Surrogate-model predictions

estimated HSE06 gives the F_i defect adjacent to interstitial Mn in monoclinic HfO2 in P21/c a binding energy for all-neutral constituents of 2.78 eV.
surrogate r2SCAN gives Mn migration by the vacancy mechanism in SiC in F-43m (3C, on C's site, paired with a vacancy of C, charge 0) a diffusion barrier of 4.95 eV.
estimated HSE06 predicts that an extra, interstitial Fe atom next to an extra, interstitial O atom in α-Al2O3 (remark: shallow levels aren't counted) has a -1/-2 level relative to the VBM of 6.01 eV.
ML-HSE06 predicts that C on Zr's site next to Ga on O's site in monoclinic ZrO2 (remark: shallow levels aren't counted) has a E(+1/-1) − E_VBM of 3.3 eV.